# Values estimated by a neural network for possibly hypothetical materials

We ran ML-DFT (r2SCAN) on Ca6Y15Al13Hg (space group P21/m) and found that its stiffness matrix element C44 is 39 GPa. We ran ML-DFT (r2SCAN) on Ce2Ta9TiMo3 (space group P3, trigonal) and found that its stiffness matrix element C44 is 45 GPa. When Ba3Bi2WF12 (space group P-1) is calculated with ML-r²SCAN+U, the stiffness matrix element C44 is 23 GPa. When LiTl5Se8 (space group P-42m) is calculated with ML-r²SCAN+rVV10, the stiffness matrix element C44 is 12 GPa. When Ir5Ga2Sb5 (space group I4mm, tetragonal) is calculated with ML-DFT (r2SCAN), the stiffness matrix element C44 is 64 GPa. When NiZr3CN3 (space group Pm-3m) is calculated with ML-DFT (r2SCAN), the stiffness matrix element C44 is 124 GPa. We ran ML-DFT (r2SCAN) on Ta4Au2CHf (space group P-3m1, trigonal) and found that its stiffness matrix element C44 is 74 GPa. We ran ML-DFT (r2SCAN) on PdAl14Si (space group Amm2, orthorhombic) and found that its stiffness matrix element C44 is 36 GPa. When Hf5PtZn4 (space group P4/mmm, tetragonal) is calculated with ML-DFT (r2SCAN), the stiffness matrix element C44 is 74 GPa. When VCoN (space group Pnma, orthorhombic) is calculated with ML-DFT (r2SCAN), the stiffness matrix element C44 is 157 GPa. We ran ML-DFT (r2SCAN) on Ba4IrAu3 (space group Pmm2, orthorhombic) and found that its stiffness matrix element C44 is 17 GPa. We ran ML-r²SCAN+rVV10 on FVTe4 (space group P2/m, monoclinic) and found that its stiffness matrix element C44 is 12 GPa. When CrPt6Ga (space group P4/mmm, tetragonal) is calculated with ML-DFT (r2SCAN), the stiffness matrix element C44 is 94 GPa. When Au2ZnMg3 (space group P21) is calculated with ML-DFT (r2SCAN), the stiffness matrix element C44 is 35 GPa. We ran ML-DFT (r2SCAN) on Sc2PtRh (space group P4/mmm, tetragonal) and found that its stiffness matrix element C44 is 59 GPa. We ran ML-r²SCAN+rVV10 on ordered Ba3MgSi1.5Sn0.5Se8 (space group C2/c, monoclinic) and found that its stiffness matrix element C44 is 21 GPa. When Ca2SrZrP4 (space group P2/m) is calculated with ML-DFT (r2SCAN), the stiffness matrix element C44 is 47 GPa. We ran ML-DFT (r2SCAN) on Ti2Pd3Pt (space group Pmm2) and found that its stiffness matrix element C44 is 71 GPa. When YV2Ir10Pt10 (space group Fd-3m) is calculated with ML-DFT (r2SCAN), the stiffness matrix element C44 is 160 GPa. When ordered Zr0.8Ti0.2C (space group Pccm, orthorhombic) is calculated with ML-DFT (r2SCAN), the stiffness matrix element C44 is 165 GPa. When KFe2WSe2O12 (space group P-1, triclinic) is calculated with ML-r²SCAN+U, the stiffness matrix element C44 is 23 GPa. When LaGaSn (space group F-43m, cubic) is calculated with ML-DFT (r2SCAN), the stiffness matrix element C44 is 27 GPa. When Cs2Hg2PdF8 (space group C2/m, monoclinic) is calculated with ML-r²SCAN+rVV10, the stiffness matrix element C44 is 12 GPa. We ran ML-r²SCAN+rVV10 on Sc5AsS5 (space group Fm-3m, cubic) and found that its stiffness matrix element C44 is 41 GPa. When Ba7Y3Mn21Ge16 (space group P4/nmm, tetragonal) is calculated with ML-DFT (r2SCAN), the stiffness matrix element C44 is 35 GPa. When Ba2Zn2(PO4)2(SeO3) (space group P2_1/c, monoclinic) is calculated with ML-DFT (r2SCAN), the stiffness matrix element C44 is 28 GPa. We ran ML-DFT (r2SCAN) on ZnIn2GeN4 (space group Pc, monoclinic) and found that its stiffness matrix element C44 is 71 GPa. We ran ML-DFT (r2SCAN) on BaInIr4 (space group F-43m, cubic) and found that its stiffness matrix element C44 is 59 GPa. When MnAs4O12 (space group P21) is calculated with ML-r²SCAN+U, the stiffness matrix element C44 is 29 GPa. When AcIrS3 (space group Pnma) is calculated with ML-DFT (r2SCAN), the stiffness matrix element C44 is 50 GPa. We ran ML-DFT (r2SCAN) on TiMnCoRh (space group F-43m, cubic) and found that its stiffness matrix element C44 is 102 GPa. When In6GeTe3Se2 (space group C2/m) is calculated with ML-DFT (r2SCAN), the stiffness matrix element C44 is 27 GPa.